Predictions of a model fitted to DFT for materials that may not exist (not first-principles results)

compound, space group, method, remark, result
Al2TiO5 (aluminum titanate), "Cc, monoclinic", ML-r2SCAN meta-GGA, -, ΔHf -3.31 eV atom⁻¹
Zr5Si3/3C-SiC(100) Schottky contact, -, ML-r2SCAN with HSE06 band edges, this method failed a lab check, electron Schottky barrier 0.42 eV
P4/mmm TaRu(110) on Im-3 CoSb3(110), -, ML-r2SCAN+rVV10, this method failed a lab check, interface separation energy 3.06 J/m2
single-layer PdSe2 supported on Cu(110), -, ML-r2SCAN+rVV10 with HSE06 band edges, this method failed a lab check, electron Schottky barrier 0.87 eV